1. ZrO₂ (zirconia) in Pbca, interstitial zirconium (Zrᵢ): ML-r2SCAN with HSE06 band edges (remark: further charges may be stable) trap level Et − Ev (0/1+) 4.1 eV
2. Ac2(CN2)3 in C2/m, interstitial N: ML-DD-RSH-CAM (remark: further charges may be stable) trap level Et − Ev (0/1+) 1.9 eV
3. SiSe₂ (silicon diselenide) in P2₁/c, fluorine atom occupying a selenium lattice site (F_Se): ML-DD-RSH-CAM (remark: further charges may be stable) trap level Et − Ev (0/1+) 1.8 eV
4. InAlP2 in P21, P on In's site: ML-HSE06 (remark: further charges may be stable) trap level Et − Ev (0/1+) 1.3 eV
5. ordered MgTe₀.₇₅Se₀.₂₅ in Pmn2₁, interstitial magnesium (Mgᵢ): ML-r2SCAN+rVV10 with HSE06 band edges (remark: further charges may be stable) trap level Et − Ev (0/1+) 2.7 eV
6. K2GeSe3 in P-1, Fe on Ge's site: ML-r2SCAN+rVV10 with HSE06 band edges (remark: further charges may be stable) trap level Et − Ev (0/1+) 0.5 eV
7. NaPbB₅O₉ in P2₁/c, nickel atom occupying a sodium lattice site (Ni_Na): ML-r2SCAN with HSE06 band edges (remark: further charges may be stable) trap level Et − Ev (0/1+) 3.6 eV
8. Mg₅V₃O₁₂F in P6₃/m, fluorine vacancy defect (Va_F): ML-HSE06 (remark: further charges may be stable) trap level Et − Ev (0/1+) 4.0 eV
9. Sr(NO3)2 in Pa-3, Cl on O's site: ML-HSE06 (remark: further charges may be stable) trap level Et − Ev (0/1+) 2.3 eV
10. PbSnGeSe₃ in P3m1, promethium atom occupying a lead lattice site (Pm_Pb): ML-DD-RSH-CAM (remark: further charges may be stable; 4f levels left out) trap level Et − Ev (0/1+) 0.5 eV
11. AgGa₃As₂Se₂ in P4̄m2, molybdenum atom occupying an arsenic lattice site (Mo_As): ML-HSE06 (remark: further charges may be stable) trap level Et − Ev (0/1+) 0.3 eV
12. Bi(HSeO3)(SeO3) in Cc, C on O's site: ML-DD-RSH-CAM (remark: further charges may be stable) trap level Et − Ev (0/1+) 3.1 eV